At the ML-r2SCAN level, Ca6SmAgB4O14 (P-1) shows a hole mass of 8.8 m_e.
At the ML-r2SCAN+rVV10 level, amorphous Si42La33B25 oxide (remark: a learned potential made the glass) shows a density of 3.92 g/cm³.
According to an ML model of a learned potential, a-Si0.93Mg0.07O1.17N0.5 has a density of 2.55 g/cm³.
According to ML-HSE06 + SOC, Ge/In0.1875Ga0.8125Sb on InP(001) (remark: this method failed a lab check) has a hole barrier from the first layer into the second of -0.20 eV.
At the ML-r2SCAN level, the orthorhombic ScAl3Sn(001) surface (Cmcm) shows a work function of 4.18 eV.
According to ML-r2SCAN+rVV10, monoclinic Sc3SbBr11Cl (Cm) has a formation energy of -1.65 eV per atom.
According to ML-r2SCAN+rVV10, a tetragonal molybdenum dioxide (101)/CuBS2 (101) junction (remark: this method failed a lab check) has a work of separation of 1.28 J/m².
According to ML-r2SCAN, trigonal Pt2CuTe (P-3m1) has a shear modulus of 25.7 GPa.